Within ML-r²SCAN+rVV10 with HSE06 band edges, a MoSe2(0001) (P63/mmc)/HfO2(110) (Fm-3m) junction is found to have a valence band offset (MoSe2 relative to HfO2) of 1.1 eV. a SnSb2Te4(0001) (R-3m)/RbHoSe2(0001) (R-3m) junction was studied in ML-r²SCAN+rVV10 with HSE06 band edges (remark: 4f levels left out), where its valence band offset (SnSb2Te4 relative to RbHoSe2) equals -0.4 eV. Within ML-r²SCAN+rVV10 with HSE06 band edges, a GaSe(0001) (P-6m2)/Cu2ZnGeS4(001) (I-42m) junction is found to have a valence band offset (GaSe relative to Cu2ZnGeS4) of -0.6 eV. R-3 SbI3(01-12) on R-3m Bi2Te3(0001) was studied in ML-r²SCAN+rVV10 with HSE06 band edges, where its valence band offset (SbI3 relative to Bi2Te3) equals -0.9 eV. Within ML-r²SCAN+rVV10 with HSE06 band edges, a MgBr2(0001) (P-3m1)/Hf2N2S(0001) (P-3m1) junction is found to have a valence band offset (MgBr2 relative to Hf2N2S) of -2.2 eV. a La2O3(01-11) (P-3m1)/Y3TaO7(110) (C2221) junction was studied in ML-r²SCAN+rVV10 with HSE06 band edges, where its valence band offset (La2O3 relative to Y3TaO7) equals 0.3 eV. a La2SiO5(10-1) (P21/c)/Ba2ZrO4(001) (I4/mmm) junction was studied in ML-r²SCAN+rVV10 with HSE06 band edges, where its valence band offset (La2SiO5 relative to Ba2ZrO4) equals -0.7 eV. Within ML-r²SCAN+rVV10 with HSE06 band edges, a KZnF3(100) (Pm-3m)/Sr2TiO4(001) (I4/mmm) junction is found to have a valence band offset (KZnF3 relative to Sr2TiO4) of -1.9 eV. a SiC2N4(110) (Pn-3m)/GeTe(111) (Fm-3m) junction was studied in ML-r²SCAN+rVV10 with HSE06 band edges, where its valence band offset (SiC2N4 relative to GeTe) equals -2.8 eV. a CsCl(110) (Pm-3m)/Ag2ZnSnS4(110) (I-42m) junction was studied in ML-r²SCAN+rVV10 with HSE06 band edges, where its valence band offset (CsCl relative to Ag2ZnSnS4) equals -1.9 eV. a BaF2(110) (Fm-3m)/BeF2(10-11) (P3121) junction was studied in ML-r²SCAN+rVV10 with HSE06 band edges, where its valence band offset (BaF2 relative to BeF2) equals 2.7 eV. a SiC2N4(100) (Pn-3m)/MoO3(100) (Pnma) junction was studied in ML-r²SCAN+rVV10 with HSE06 band edges, where its valence band offset (SiC2N4 relative to MoO3) equals 1.5 eV.